Machine-learning estimates, not calculations

[surrogate HSE06] rutile SnO2, single Al atom replacing Sn with the Ca_Sn substitutional defect as its nearest neighbour: defect-pair binding energy for Al_Sn(-1) + Ca_Sn(0) → Al_Sn–Ca_Sn(-1) = 0.9 eV